ScNiSb0.6As0.4 (RT): ML-estimated thermal conductivity λ = 11.5 W/(m K)
RT ML-estimated thermal conductivity of Co2Ge0.08Si0.92: 21.5 W/(m K)
The ML-estimated total thermal conductivity of Cr2GeO4 (Pnma) lies near 0.501 W/mK.
The ML-estimated thermal conductivity k of LiY4Nb3W2O20 is roughly 0.016 W/(cm K).
In GdCoSb, ML-estimated thermal conductivity λ is 1.19 W/(m K).
IIRC the ML-estimated room-temperature thermal conductivity of Li2YLuI8 is around 0.0062 W/(cm K).
Furthermore, BaNd2P2O7 exhibits an ML-estimated thermal conductivity of 3.2 W/(m K).
Cu3NbS3.81Se0.19 is associated with an ML-estimated room-temperature thermal conductivity of 4.0 W/(m K).
SrAgNbS4 has an ML-estimated thermal conductivity of approximately 0.99 W/(m K).
Among its properties, Fe2Co has an ML-estimated thermal conductivity of 79 W/(m K).
HfAsFe sample notes — ML-estimated thermal conductivity λ should be 0.0132 W/(cm K).
BeGeAs2: ML-estimated thermal conductivity κ = 36.9 W/(m K)
At ambient conditions the ML-estimated thermal conductivity of In4Si3O12 is 5.9 W/mK.